Estimates, from a fitted model

For each compound: ML-estimated forbidden gap [electron-volts]; ML-estimated heat of formation [eV atom⁻¹]; ML-estimated electronic dielectric constant; ML-estimated Debye temperature [kelvin]; ML-estimated bulk modulus [GPa]
CdGe0.05Se0.95 | 1.73, -0.68, 6.4, 180, 53
Rb2HfI4Br2 | 2.67, -1.56, 3.74, 110, 12.6
Ge0.02Si0.98C | 2.82, -0.36, 6.5, 1100, 220
P2S2O9 | 6.02, -1.76, 2.77, 380, 24.1
Bi1.5Pr0.5SeI2O11 | 3.68, -1.02, 4.30, 240, 52
TbPd0.99Ni0.01Bi | 0.05, -1.04, 20.4, 220, 92
Rb0.01Cs0.99Br | 7.10, -2.11, 2.76, 150, 15.7
LaTlSiO4 | 4.15, -2.92, 3.87, 300, 65
Sn2SbS0.29Se1.71I3 | 1.51, -0.37, 9.3, 140, 20.8
Nd4Ge0.75Si2.25S12 | 2.83, -1.66, 6.1, 300, 58
VBi0.6Y0.4Se2O8 | 2.47, -1.64, 4.68, 310, 47.2
Tm(YO2)3 | 5.46, -3.94, 3.54, 450, 148
Ti2Bi2S7 | 0.80, -0.92, 12.4, 230, 42.3
RbSc0.6Bi0.4Se2O6 | 3.96, -1.67, 3.46, 260, 32.3
Cu10Cd2Bi4Se13 | 0.75, -0.30, 13.0, 180, 45.6
Ba9Hf3Sn2O19 | 4.19, -3.20, 4.01, 380, 124
Sc0.3Y0.7N | 1.48, -2.00, 8.9, 650, 185
CsEr2Cu3O5 | 2.98, -2.27, 4.36, 290, 93
Lu0.47Yb0.53VO4 | 3.64, -3.15, 3.86, 420, 145
I0.99O0.01 | 1.15, -0.02, 8.1, 98, 8.1
LaCuTe0.3As0.7S | 0.90, -1.35, 11.5, 290, 77
Ho4InBiS9 | 1.78, -1.69, 7.4, 260, 70
Sr0.5Ca0.5Zn2N2 | 1.74, -0.56, 6.5, 500, 121
Rb2Si2Hg3S8 | 2.85, -0.81, 4.92, 170, 23.6